A machine-learned model estimated all of the following values to approximate the stated functional; they are not calculations or measurements. Some random noise has been added.

System: the complex formed when interstitial S joins the vacancy-centred Zn4V cluster in Si; functional: surrogate HSE06; sequential binding energy (energy with which the preformed neutral cluster holds one further neutral interstitial): 4.77 eV.
The surrogate HSE06 prediction for the neutral-state binding energy of Fe at an interstitial site next to interstitial Zn in silicon is 1.1 eV.
Result for the Ag(001)/TiC(001) (rock salt structure) boundary decorated with Mn at an areal density of 12.1 nm^-2 (remark: not checked against measurements), surrogate r2SCAN level, relaxed separation work (lower of the values for leaving the impurity on the film or on the substrate): 2.5 J/m².
In this work, the trap binding energy (last interstitial only, all species neutral, positive if trapped) for one Fe atom in an interstitial position attached to a vacant site bordered by two Sn in substitutional positions in silicon at the surrogate HSE06 level is 2.6 eV.
Method: surrogate r2SCAN; property: minimum segregation energy (interface minus semiconductor interior, at the most favourable site); structure: an extra Cl atom between lattice sites where Ru meets Si(110) (remark: an idealized interface); value: -1.91 eV.
The surrogate r2SCAN+rVV10 result for the relaxed separation work (lower of the values for leaving the impurity on the film or on the substrate) of an overlayer of Sc(0001) on B-ended ZrB2(0001) (aluminium diboride structure) with Cl at 1 monolayer coverage at the buried interface (remark: this method has passed no lab check, and failed one on pairs that react) is 0.41 J/m².
The predicted trap binding energy (last interstitial only, all species neutral, positive if trapped) for germanium containing one H atom in an interstitial position attached to a vacant site bordered by two N in substitutional positions, using surrogate HSE06, is about 2.3 eV.
As for the first-neighbour pair formed by one Cl atom in place of a host Se atom and S occupying one Se site in zinc-blende ZnSe, the neutral-state binding energy with surrogate HSE06 comes out at 0.5 eV.
Question: For O at an interstitial site attached to a complex of one vacancy and one Se on adjoining lattice sites in Ge (Fd-3m) (remark: all defects neutral), what is the binding energy of the added interstitial in surrogate HSE06? Answer: 1.6 eV.
